At the ML-r2SCAN on a learned potential's paths level, Alᵢ migration in Al₃InAs₄ in P-43m (ion charge: 3, path: the easiest) shows an activation barrier for hopping of 1.40 eV.

At the ML-r2SCAN+rVV10 level, InOF(100) [Fddd] on TaB₂(0001) [P6/mmm] (remark: this method failed a lab check) shows a work of separation of 3.26 J/m².